{"formula": "monoclinic InCr₃S₅", "sg": "C2/m", "xc": "ML-DFT (r2SCAN)", "electronic contribution to the dielectric constant from r2SCAN": 10.2}
{"formula": "rhombohedral TlBiO₂", "sg": "R3̄m", "xc": "ML-r2SCAN and r2SCAN+rVV10", "electronic contribution to the dielectric constant": 7.46}